# Predictions of a model fitted to DFT for possibly hypothetical materials (not simulated directly)

With ML-HSE06 with spin–orbit coupling, we obtain for the Al₀.₅Ga₀.₅As₀.₈₇₅P₀.₁₂₅/In₀.₃₇₅Al₀.₃₁₂₅Ga₀.₃₁₂₅P heterojunction (substrate: InP(001)) (remark: this method failed a lab check) a conduction band discontinuity ΔE_c (positive if higher in In₀.₃₇₅Al₀.₃₁₂₅Ga₀.₃₁₂₅P) of -0.06 eV. With ML-r2SCAN, we obtain for chiolite Al₃Na₅F₁₄ a high-frequency dielectric constant of 1.88. Calculations on the orthorhombic TiHo₂S₅ (110) surface (space group Pnma) (from the bulk band edges) with ML-HSE06 (remark: 4f levels left out) yield a valence band maximum below the vacuum level of 6.13 eV. With ML-HSE06, we obtain for tetragonal ZrCs₅AtBr₆ (space group P4/mnc) a high-frequency dielectric constant of 3.14. With ML-HSEsol, we obtain for trigonal ZrAlO₃ (space group P3̄1m) a formation energy from the elements of -3.16 eV/atom. Calculations on Y2RhSn2 (space group C2/m) with ML-r2SCAN yield a bulk elastic modulus of 88 GPa. Calculations on amorphous Ge22S47Te31 with ML-r2SCAN with HSE06's shift (remark: a learned potential made the glass; this method failed a lab check) yield a predicted Tauc gap of 1.15 eV. With ML-r2SCAN+U and HSE06, we obtain for FeAl2TaO8 (space group Pmmm) a total (electronic + ionic) dielectric constant of 35.6. Calculations on amorphous Bi69Zr31 oxide with ML-r2SCAN+rVV10 (remark: a learned potential made the glass) yield an elastic modulus (E) of 60 GPa. Calculations on In0.625Al0.0625Ga0.3125As0.625P0.375/InAs0.8125P0.1875 on GaSb(001) with ML-HSE06 with spin–orbit coupling (remark: this method failed a lab check) yield a conduction band discontinuity ΔE_c (positive if higher in InAs₀.₈₁₂₅P₀.₁₈₇₅) of -0.18 eV. Calculations on tetragonal Ta₁₈Zr₃Ca₁₀Ba₆ (space group P4̄m2) with ML-r2SCAN yield a shear modulus of 15.3 GPa. With ML-HSE06, we obtain for triclinic Mn₅La₃₆SbO₇₂ (space group P1̄) a predicted band gap E_g of 0.96 eV. Calculations on rhombohedral Mo₃Co₉Sc₈Zr₃Mg₉ (space group R3m) with ML-r2SCAN yield a predicted band gap E_g of 0.00 eV. With ML-r2SCAN+rVV10, we obtain for tetragonal TeO (tellurium(II) oxide) (space group I4) a formation energy from the elements of -0.63 eV/atom. Calculations on the hexagonal VZrN₃ (0001) surface (space group P6₃/mmc) with ML-r2SCAN yield a surface energy γ of 0.89 J m⁻². Calculations on monoclinic FeMgCa₂O₆ (space group C2/m) with ML-r2SCAN+U yield a plasma frequency ω_p of 1.69 eV. Calculations on melt-quenched amorphous Fe₈₃P₁₀Si₇ with ML-r2SCAN (remark: a learned potential made the glass) yield a formation energy of -0.06 eV/atom. Calculations on KIrP (space group P2/m) with ML-r2SCAN+rVV10 yield a formation energy from the elements of -0.60 eV/atom. Calculations on glassy C₆₅P₃₅ (2.019 g/cm3) with ML-r2SCAN+rVV10 (remark: a learned potential made the glass) yield an elastic modulus (E) of 134 GPa. Calculations on the Al₀.₈₁₂₅Ga₀.₁₈₇₅N/In₀.₁₈₇₅Al₀.₈₁₂₅N heterojunction (substrate: In₀.₁₈₇₅Ga₀.₈₁₂₅N(101̄0)) with ML-HSE06 with spin–orbit coupling (remark: this method failed a lab check) yield a conduction band discontinuity ΔE_c (positive if higher in In₀.₁₈₇₅Al₀.₈₁₂₅N) of -0.48 eV. Calculations on triclinic GaRbCs₄S₅O₁₉ (space group P1̄) with ML-r2SCAN yield a total (electronic + ionic) dielectric constant of 6.08. Calculations on Al₃Sc(111) in contact with K-terminated cubic perovskite-type KMgF₃(001) with ML-r2SCAN+rVV10 (remark: this method failed a lab check) yield a reversible work per unit area to separate the interface into two free surfaces of 0.34 J m⁻². Calculations on the orthorhombic Pr₂O₅Hf (100) surface (space group Cmcm) with ML-r2SCAN yield a surface energy γ of 0.93 J m⁻². With ML-r2SCAN+U+rVV10, we obtain for rhombohedral CrLi₃F₆ (space group R3) a predicted band gap E_g of 4.29 eV.